Estimates, from a fitted model

For each compound: ML-estimated enthalpy of formation [eV/atom]; ML-estimated hardness [gigapascals]; ML-estimated polycrystalline bulk modulus [GPa]
Cu0.75Ru0.25 intermetallic: 0.15, 2.8, 174
Fe6MoSe12 (iron molybdenum selenide): -0.39, 3.2, 58
sodium tetrasilicate (Na2Si4O9): -3.0, 9, 107
Ag3Al7 intermetallic: -0.06, 3.5, 93
N3O4: 0.02, 1.0, 8.1
Cu4N4 (copper nitride): 0.50, 3.5, 89
indium(II) chloride (InCl2): -1.2, 0.64, 16.3
Li1.08Ga0.92 intermetallic: -0.31, 2.9, 46.1
Cu0.92Co1.82Ba0.25O4 (copper cobalt barium oxide): -1.4, 11, 174
B5Pb4 (space group Pnma): 0.21, 4.3, 65
MgCuSi2F12: -3.2, 4.4, 28.5
indium antimonate (InSbO4): -1.8, 10, 194
BrPd2: -0.25, 1.2, 75
iron monoantimonide (FeSb): -0.08, 4.8, 84
Cs3AgMo2O8 (cesium silver molybdenum oxide): -2.0, 2.1, 28.6
Ni10Yb7 intermetallic: -0.39, 2.9, 101
Ce2SeAs2: -1.6, 3.8, 71
K2Tb2NiF10 (potassium terbium nickel fluoride): -3.6, 2.5, 61
In0.96Ga0.04Sb (indium gallium antimonide): -0.15, 2.7, 47.1
Ga3Ru2 intermetallic: -0.41, 5.7, 180
NbO3: -2.6, 7.8, 108
Cs2RuBr6: -1.2, 0.9, 11.6
scandium tribromide (ScBr3): -2.0, 0.9, 15.5
SrHg(CS3)2: -0.56, 1.5, 29.1